# Neural-network predictions for materials that may not exist

When Tm2TeO6 (P42/mnm) is calculated with ML-r2SCAN, the hole mass is 2.09 m_e.

We ran ML-r²SCAN+rVV10 on Sn₂Sc₂La₂Li₂Te₉ (P2₁/m) (remark: without LO-TO splitting) and found that its top optical phonon is 308 cm⁻¹.

When Au₃IrSc₄ (Pmmm) is calculated with ML-r2SCAN, the plasma frequency is 5.31 eV.

When La₃In₅Si₅Sn₂O₂₀ (R3c) is calculated with ML-r²SCAN+rVV10 (remark: without LO-TO splitting), the top optical phonon is 1035 cm⁻¹.

We ran ML-r²SCAN+rVV10 on the (101̄1) face of Bi₂BaSe₄ (R3) and found that its surface energy is 0.45 J/m².

We ran ML-HSE06 on Ca₂Cs₃F₇ (I4/mmm) and found that its predicted band gap is 8.37 eV.

We ran ML-r2SCAN on Y4SiAs2Se (P2/m) and found that its plasma frequency is 2.06 eV.

We ran ML-r²SCAN+rVV10 on ZrTlInAu (I4) and found that its energy of formation is -0.32 eV per atom.

When the (100) face of BeK₂B₂O₅ (P2₁) is calculated with ML-r2SCAN, the ionization potential is 4.47 eV.

We ran ML-HSE06 on an O-on-F antisite in CrAlO₄F (P4₁2₁2) (remark: further charges may be stable) and found that its transition level above valence band (0/-1) is 2.57 eV.

When K2Li2ThTe4 (P21/m) is calculated with ML-r²SCAN+rVV10, the hole mass is 1.05 m_e.

We ran ML-r2SCAN on AlMnSc₅Eu (P6₃/m) and found that its energy of formation is -0.08 eV per atom.